Predictions of a model fitted to DFT for possibly hypothetical materials:

At the ML-r2SCAN+rVV10 level, MgLa₂N₂Cl₂ [I4/mmm] shows a formation energy per atom including spin-orbit coupling of -2.03 eV atom⁻¹.
According to ML-r²SCAN, RhCrNiSb [F4̄3m] has a volume-normalized absorption cross section of a small nanosphere in water (700–1350 nm) of 8.08 μm²/μm³.